{"compound": "Bi2Ga4Mg", "space_group": "Cmmm", "method": "ML-r2SCAN+rVV10", "longitudinal sound speed [km/s]": 2.79}
{"compound": "Ag3MnEr2Cs3Se7", "space_group": "Ibca", "method": "ML-r2SCAN+rVV10", "longitudinal sound speed [km/s]": 3.20}
{"compound": "Sc2SbSi2", "space_group": "C2/m", "method": "ML-DFT (r2SCAN)", "longitudinal sound speed [km/s]": 5.71}
{"compound": "Sc6PN2S3", "space_group": "C2/m", "method": "ML-DFT (r2SCAN)", "longitudinal sound speed [km/s]": 8.07}
{"compound": "BaLaInO4 (barium lanthanum indate)", "space_group": "Pca2_1", "method": "ML-DFT (r2SCAN)", "longitudinal sound speed [km/s]": 5.08}
{"compound": "Sr2Li2Ge3", "space_group": "Cmcm", "method": "ML-DFT (r2SCAN)", "longitudinal sound speed [km/s]": 4.47}
{"compound": "NbTi2Fe3N6", "space_group": "C2/m", "method": "ML-DFT (r2SCAN)", "longitudinal sound speed [km/s]": 8.14}
{"compound": "TiMnAsO6", "space_group": "P-31c", "method": "ML-r2SCAN+U", "longitudinal sound speed [km/s]": 7.23}
{"compound": "AlNiAu", "space_group": "C2/m", "method": "ML-DFT (r2SCAN)", "longitudinal sound speed [km/s]": 4.43}
{"compound": "Tm5Ti2B6Mo2Pt3", "space_group": "Cmcm", "method": "ML-DFT (r2SCAN)", "longitudinal sound speed [km/s]": 5.00}
{"compound": "IrCo2Al17La4", "space_group": "R3c", "method": "ML-DFT (r2SCAN)", "longitudinal sound speed [km/s]": 5.90}
{"compound": "Rh9Pd4InZn12Mg2O", "space_group": "Pmmn", "method": "ML-DFT (r2SCAN)", "longitudinal sound speed [km/s]": 5.13}
{"compound": "Zn2Nb4C", "space_group": "Fd-3m", "method": "ML-DFT (r2SCAN)", "longitudinal sound speed [km/s]": 6.25}
{"compound": "Sn4AgRu", "space_group": "I4/mcm", "method": "ML-DFT (r2SCAN)", "longitudinal sound speed [km/s]": 4.04}
{"compound": "Rb2CS3", "space_group": "P-3m1", "method": "ML-r2SCAN+rVV10", "longitudinal sound speed [km/s]": 3.10}
{"compound": "Mo2ZnMg4SrN8", "space_group": "C2/m", "method": "ML-DFT (r2SCAN)", "longitudinal sound speed [km/s]": 6.54}
{"compound": "Sc5Sb8", "space_group": "C2/m", "method": "ML-r2SCAN+rVV10", "longitudinal sound speed [km/s]": 4.23}
{"compound": "CaP2Pd8Pt3", "space_group": "Pm", "method": "ML-DFT (r2SCAN)", "longitudinal sound speed [km/s]": 4.32}
{"compound": "GeCo2F6", "space_group": "P-31m", "method": "ML-r2SCAN+U", "longitudinal sound speed [km/s]": 5.28}
{"compound": "AlGaCr2La", "space_group": "P4/nmm", "method": "ML-DFT (r2SCAN)", "longitudinal sound speed [km/s]": 4.78}
{"compound": "Zn2NiRh", "space_group": "P4/mmm", "method": "ML-DFT (r2SCAN)", "longitudinal sound speed [km/s]": 5.41}
{"compound": "InCuRhSc", "space_group": "F-43m", "method": "ML-DFT (r2SCAN)", "longitudinal sound speed [km/s]": 4.80}
{"compound": "CdPt2Th2", "space_group": "P4/mbm", "method": "ML-DFT (r2SCAN)", "longitudinal sound speed [km/s]": 3.50}
{"compound": "CaCeNi4P4", "space_group": "P4/mmm", "method": "ML-DFT (r2SCAN)", "longitudinal sound speed [km/s]": 6.23}